| Compound | Symmetry | Theory | Im ε_inter at ħω = 1.25 eV |
|---|---|---|---|
| CMgMnRu2 | P4/mmm | ML-r²SCAN | 25 |
| Pd5SSe4SrZr6 | Amm2 | ML-r²SCAN | 16 |
| Sb9SnSr2 | P4/mmm | ML-r²SCAN | 53 |
| K2RbHg2Po6Pt12 | F222 | ML-r²SCAN | 24 |
| Ni3Zn | Cmmm | ML-r²SCAN | 30 |
| AgBa2Mg4Sn3 | P-4m2 | ML-r²SCAN | 13 |
| C2Mn2Zr | Fddd | ML-r²SCAN | 27 |
| Pd15Sn4Sb | P4/mmm | ML-r²SCAN | 56 |
| PS2SbY4 | P2/m | ML-r²SCAN | 4.0 |
| O5PtSn4 | Immm | ML-r²SCAN | 2.6 |
| La2MgV3In4 | P-4m2 | ML-r²SCAN | 26 |
| Mg2NiPt2RuSm4 | Amm2 | ML-r²SCAN | 32 |
| Cu8Fe2HfIn3Rh2 | P212121 | ML-r²SCAN | 35 |
| BaGa4Pd2Sb2Sr6 | C2 | ML-r²SCAN | 16 |
| Al2MnP3Pd12Pt3 | P4/mmm | ML-r²SCAN | 42 |
| CrNi2Zn | P4/mmm | ML-r²SCAN | 43 |